Rough figures, taken from calculations and perturbed at random

A defect pair of a sulfur vacancy defect and a zinc vacancy defect in zinc-blende ZnS (space group F-43m) was studied in approximate HSE, where its pairing energy (energy released on pairing) for neutral defects equals 3.82 eV.